ML-r²SCAN+rVV10 gives the (11$\bar{2}$0) facet of AgYSe$_{2}$ (space group P3m1) a surface formation energy of 0.63 J m-2.

ML-r2SCAN gives CsCu$_{4}$O$_{3}$ (space group P4/mmm) a bulk resistivity at room temperature of 60 micro-ohm cm.